Approximate values from a learned model for materials that may not exist (not calculations):

Calculations on the (113) surface of V$_{9}$PS$_{16}$ [C2/m] with ML-DFT (r2SCAN) yield a tensile surface stress averaged over directions of 0.52 N/m.
Calculations on the (10$\bar{1}$) surface of FeP$_{3}$Te$_{11}$ [C2/c] with ML-r2SCAN+U yield a tensile surface stress averaged over directions of 0.08 N/m.
With ML-DFT (r2SCAN), we obtain for the (100) surface of Cu$_{3}$SbS$_{4}$ [P$\bar{4}$3m] a tensile surface stress averaged over directions of 0.24 N/m.
With ML-DFT (r2SCAN), we obtain for the (20-1) surface of LaK2F6 [C2/m] a tensile surface stress averaged over directions of 0.04 N/m.
Calculations on the (110) surface of Y3AlO6 [Cmc21] with ML-DFT (r2SCAN) yield a tensile surface stress averaged over directions of 0.23 N/m.
With ML-DFT (r2SCAN), we obtain for the (10-14) surface of YTiAs2 [R-3m] a tensile surface stress averaged over directions of 1.85 N/m.
Calculations on the (211) surface of SrCrLi$_{3}$ intermetallic [Pm$\bar{3}$m] with ML-DFT (r2SCAN) yield a tensile surface stress averaged over directions of 0.15 N/m.
Calculations on the (110) surface of Rb$_{2}$UO$_{2}$(BO$_{3}$) [Cmcm] with ML-r2SCAN+U yield a tensile surface stress averaged over directions of 0.26 N/m.
Calculations on the (001) surface of TaCo$_{5}$C$_{4}$ (tantalum cobalt carbide) [C2/m] with ML-DFT (r2SCAN) yield a tensile surface stress averaged over directions of 1.37 N/m.
Calculations on the (10$\bar{1}$1) surface of hexagonal TbH$_{3}$ with ML-DFT (r2SCAN) yield a tensile surface stress averaged over directions of 0.97 N/m.
With ML-r2SCAN+rVV10, we obtain for the (101) surface of RbTlCdSe$_{3}$ (rubidium thallium cadmium selenide) [C2] a tensile surface stress averaged over directions of 0.17 N/m.
Calculations on the (201) surface of RbSbF$_{4}$ [Pbam] with ML-DFT (r2SCAN) yield a tensile surface stress averaged over directions of 0.10 N/m.
Calculations on the (310) surface of Mg$_{3}$Ta$_{2}$O$_{8}$ (magnesium tantalum oxide) [C2/c] with ML-DFT (r2SCAN) yield a tensile surface stress averaged over directions of 1.10 N/m.
Calculations on the (100) surface of YLuO$_{2}$Se [P4mm] with ML-DFT (r2SCAN) yield a tensile surface stress averaged over directions of 0.50 N/m.
Calculations on the (100) surface of RhF (rhodium fluoride) [P2$_{1}$3] with ML-DFT (r2SCAN) yield a tensile surface stress averaged over directions of 0.48 N/m.
With ML-DFT (r2SCAN), we obtain for the (110) surface of NaLaLuInPd$_{6}$ [F$\bar{4}$3m] a tensile surface stress averaged over directions of 1.13 N/m.
With ML-DFT (r2SCAN), we obtain for the (10$\bar{1}$0) surface of Sc$_{2}$Ir$_{3}$Ga intermetallic [P6$_{3}$/mmc] a tensile surface stress averaged over directions of 2.09 N/m.
With ML-DFT (r2SCAN), we obtain for the (001) surface of CaScO(AsO4) [C2/c] a tensile surface stress averaged over directions of 0.69 N/m.
Calculations on the (10$\bar{1}$1) surface of SrLa$_{2}$Ag$_{3}$ intermetallic [P$\bar{3}$] with ML-DFT (r2SCAN) yield a tensile surface stress averaged over directions of 0.54 N/m.
Calculations on the (112) surface of Dy-Ni-Mg compound DyNi4Mg8 [I4/mmm] with ML-DFT (r2SCAN) yield a tensile surface stress averaged over directions of 0.69 N/m.
With ML-r2SCAN+U, we obtain for the (001) surface of AgCuAsO$_{4}$ [P$\bar{1}$] a tensile surface stress averaged over directions of 0.41 N/m.
Calculations on the (51$\bar{2}$) surface of AsTeO [C2/m] with ML-r2SCAN+rVV10 yield a tensile surface stress averaged over directions of 0.04 N/m.
With ML-DFT (r2SCAN), we obtain for the (100) surface of TiO$_{2}$ (titanium oxide) [P4$_{1}$2$_{1}$2] a tensile surface stress averaged over directions of -0.16 N/m.
Calculations on the (21$\bar{3}$1) surface of AgAlSe$_{2}$ (silver aluminum selenide) [R$\bar{3}$m] with ML-DFT (r2SCAN) yield a tensile surface stress averaged over directions of 0.72 N/m.
Calculations on the (10$\bar{1}$1) surface of Sc$_{4}$Ir$_{2}$PdZn intermetallic [R$\bar{3}$m] with ML-DFT (r2SCAN) yield a tensile surface stress averaged over directions of 1.69 N/m.
With ML-DFT (r2SCAN), we obtain for the (10$\bar{1}$0) surface of Rb$_{2}$NiC$_{2}$ (rubidium nickel carbide) [P$\bar{3}$m1] a tensile surface stress averaged over directions of 0.47 N/m.
Calculations on the (111) surface of Y$_{6}$La$_{2}$O (yttrium lanthanum oxide) [Fm$\bar{3}$m] with ML-DFT (r2SCAN) yield a tensile surface stress averaged over directions of 0.27 N/m.
Calculations on the (011) surface of SrZnSb$_{2}$ (strontium zinc antimonide) [Pnma] with ML-DFT (r2SCAN) yield a tensile surface stress averaged over directions of 0.43 N/m.
With ML-DFT (r2SCAN), we obtain for the (31$\bar{1}$) surface of Zr$_{2}$Ir$_{2}$Si (zirconium iridium silicide) [C2/c] a tensile surface stress averaged over directions of 2.29 N/m.
Calculations on the (20$\bar{1}$) surface of SrMg$_{3}$Pt$_{2}$ intermetallic [C2/m] with ML-DFT (r2SCAN) yield a tensile surface stress averaged over directions of 0.67 N/m.
Calculations on the (210) surface of Ba$_{3}$PdAs$_{2}$ (barium palladium arsenide) [Pnma] with ML-DFT (r2SCAN) yield a tensile surface stress averaged over directions of 0.31 N/m.
With ML-DFT (r2SCAN), we obtain for the (210) surface of In3AlP4 [P-43m] a tensile surface stress averaged over directions of 0.95 N/m.